a KₓAg₁₋ₓTaO₃ (x = 0.5)/SrHfₓSn₁₋ₓO₃ (x = 0.25) heterostructure, (001) orientation, at the in-plane lattice constant of SrTiO₃ was studied in an ML model of a dielectric-dependent hybrid+SOC (remark: this method failed a lab check), where its conduction-band offset (SrHf₀.₂₅Sn₀.₇₅O₃ minus K₀.₅Ag₀.₅TaO₃) equals 1.35 eV.
cubic RbCl (110) on an orthorhombic PtF₄ (100) substrate, lattice match 2 was studied in ML-r²SCAN+rVV10 with HSE06 band edges, where its valence-band offset (RbCl minus PtF₄) equals 0.99 eV.
The (101̄0) surface plane of Fe₂Co₁₄Bi₈Os₇Ru in P31m was studied in an ML model of the study of adsorption in HSE06 (starting from r²SCAN's structures), where its H adsorption energy (HSE06) equals -0.74 eV.
Cd₃Ga₂Se₆ in C2 was studied in ML-DD-RSH-CAM with spin-orbit coupling, where its predicted band gap equals 2.30 eV.